Estimated by a model fitted to DFT

When Na on Hf's site next to Te on O's site in HfO2 (space group Pca21) is calculated with ML-HSE06 (remark: shallow levels aren't counted), the (−/3−) charge transition level above the VBM is 2.77 eV.
When N_C–Na_C in zinc-blende SiC is calculated with estimated HSE06, the binding energy ((N_C–Na_C)••• formed from N_C• + Na_C••, positive means attraction) is -0.21 eV.
We ran ML-predicted HSE06 on Li on Zr's site next to Si on Zr's site in monoclinic ZrO2 (space group P21/c) and found that its binding energy ((Li_Zr–Si_Zr)′ formed from Li_Zr′ + Si_Zr×, positive means attraction) is 1.13 eV.
When Ge_Ga–P_O in beta-Ga₂O₃ is calculated with ML-predicted HSE06 (remark: shallow levels aren't counted), the (6+/4+) charge transition level above the VBM is 1.19 eV.